Predictions of a model fitted to DFT for known or invented materials (not simulated directly).

ML-HSE06 gives ordered LiBa0.5Ca0.5P in No. 164 an estimated band gap of 1.4 eV.

ML-HSE06 predicts that KLiBeS2 in No. 1 has an estimated band gap of 4.6 eV.

ML-HSE06 predicts that SrLa3Mo4O12 in No. 166 has an estimated band gap of 1.4 eV.

ML-HSE06 gives Pa3Ni3Sb4 in No. 44 an estimated band gap of 0.0 eV.

ML-HSE06 predicts that BeAl2SeS3 in No. 31 has an estimated band gap of 3.8 eV.

ML-HSE06 predicts that AgBrCPd in R3m has an estimated band gap of 0.4 eV.

ML-HSE06 gives La2Zn3P4 in P63/mmc an estimated band gap of 0.4 eV.

ML-HSE06 predicts that RbCa4As3 in No. 123 has an estimated band gap of 1.9 eV.

ML-HSE06 gives MnZrO4 in No. 13 an estimated band gap of 3.3 eV.

ML-HSE06 predicts that Cs2NaI3 in No. 146 has an estimated band gap of 4.8 eV.

ML-HSE06 gives Ba3Mg2As2S2 in No. 164 an estimated band gap of 1.8 eV.

ML-HSE06 predicts that Cs3SeAs2 in No. 189 has an estimated band gap of 1.0 eV.

ML-HSE06 predicts that Rb2KTaSe4 in No. 121 has an estimated band gap of 2.9 eV.

ML-HSE06 predicts that PdBiSe3Cl in No. 12 has an estimated band gap of 0.6 eV.

ML-HSE06 predicts that Co7Si6O12Cl14 in No. 147 has an estimated band gap of 4.3 eV.

ML-HSE06 predicts that KBe3BO5 in No. 4 has an estimated band gap of 7.3 eV.